Calculated results with some random noise added

approximate hybrid DFT (HSE06) gives a complex of Si on the Hf site and Ti substituting for Hf in hafnium silicate (I41/amd, No. 141) (remark: the host may rearrange around Si_Hf–Ti_Hf(+2); the host may rearrange around Si_Hf(+2)) a complex binding energy (energy released on pairing) for (Si_Hf–Ti_Hf)[2+] from Si_Hf[2+] + Ti_Hf[0] of -0.01 eV. approximate hybrid DFT (HSE06) predicts that a vacancy of O next to a vacancy of O in ZrSiO4 (I41/amd) has a complex binding energy (energy released on pairing) for (v_O–v_O)[2−] from v_O[−] + v_O[−] of 0.75 eV. approximate hybrid DFT (HSE06) predicts that a complex of O substituting for N and a missing B atom in cubic boron nitride has a complex binding energy (energy released on pairing) for Fermi energy at mid-gap of 3.54 eV. approximate hybrid DFT (HSE06) predicts that P on S's site next to Ta on Mo's site in 2H-MoS2 (P63/mmc) has a complex binding energy (energy released on pairing) for (P_S–Ta_Mo)[2−] from P_S[−] + Ta_Mo[−] of -0.68 eV. approximate hybrid DFT (HSE06) predicts that Cl on C's site next to a vacancy of C in 4H-SiC (P63mc) (remark: Cl_C–v_C(0) has rearranged away from the named sites) has a complex binding energy (energy released on pairing) for (Cl_C–v_C)[0] from Cl_C[0] + v_C[0] of 3.37 eV. approximate hybrid DFT (HSE06) predicts that C on O's site next to Si on Hf's site in HfO2 (Pca21) (remark: the host may rearrange around C_O(+4)) has a complex binding energy (energy released on pairing) for (C_O–Si_Hf)[4+] from C_O[4+] + Si_Hf[0] of 3.04 eV. approximate hybrid DFT (HSE06) gives Al on Zr's site next to Ta on Hf's site in HfZrO4 (Pc) (an ordered alloy) a complex binding energy (energy released on pairing) for Fermi energy at mid-gap of 0.07 eV. approximate hybrid DFT (HSE06) gives a complex of F substituting for O and Si substituting for Ga in IGZO (P2/m, No. 10) (ordered alloy) a complex binding energy (energy released on pairing) for Fermi energy at mid-gap of -0.3 eV. approximate hybrid DFT (HSE06) gives a complex of C substituting for O and Mg substituting for Ga in β-gallium(III) oxide a complex binding energy (energy released on pairing) for (C_O–Mg_Ga)[2−] from C_O[−] + Mg_Ga[−] of -1.13 eV. approximate hybrid DFT (HSE06) predicts that a complex of a missing Se atom and H at an interstitial site in 2H-tungsten diselenide has a complex binding energy (energy released on pairing) for Fermi energy at mid-gap of 1.24 eV. approximate hybrid DFT (HSE06) predicts that a complex of Mg substituting for Ga and Si substituting for Ga in gallium arsenide has a complex binding energy (energy released on pairing) for (Mg_Ga–Si_Ga)[0] from Mg_Ga[−] + Si_Ga[+] of 0.1 eV. approximate hybrid DFT (HSE06) gives a complex of As at a substitutional site and interstitial Si in silicon (remark: As_Si–Si_i(0) has rearranged away from the named sites) a complex binding energy (energy released on pairing) for (As_Si–Si_i)[0] from As_Si[+] + Si_i[−] of 1.21 eV. approximate hybrid DFT (HSE06) predicts that Cu on Zn's site next to interstitial H in wurtzite ZnO (P63mc) has a complex binding energy (energy released on pairing) for (Cu_Zn–H_i)[+] from Cu_Zn[0] + H_i[+] of 0.69 eV. approximate hybrid DFT (HSE06) predicts that a complex of C substituting for Ga and a missing Ga atom in gallium nitride has a complex binding energy (energy released on pairing) for (C_Ga–v_Ga)[+] from C_Ga[+] + v_Ga[0] of 1.49 eV. approximate hybrid DFT (HSE06) gives Ge on Al's site next to a vacancy of N in wurtzite AlN (P63mc) a complex binding energy (energy released on pairing) for (Ge_Al–v_N)[3+] from Ge_Al[+] + v_N[2+] of -0.6 eV. approximate hybrid DFT (HSE06) predicts that a complex of Zn substituting for Ga and a missing Ga atom in gallium phosphide (remark: Zn_Ga–v_Ga can rearrange into a lower defect; v_Ga can rearrange into a lower defect) has a complex binding energy (energy released on pairing) for (Zn_Ga–v_Ga)[4−] from Zn_Ga[−] + v_Ga[3−] of -0.98 eV.